Neural-network predictions for real and hypothetical materials (not first-principles results).

ML-r2SCAN+rVV10 run on Hf₀.₄₅Nb₀.₂₈Ta₀.₂₇O₂.₂₈ glass (remark: a learned potential made the glass) finished: energy of formation from the elements = -3.27 eV atom⁻¹
ML-DFT (r2SCAN) run on glassy Ni₀.₈₃Y₀.₁₇ (remark: a learned potential made the glass) finished: energy of formation from the elements = -0.12 eV atom⁻¹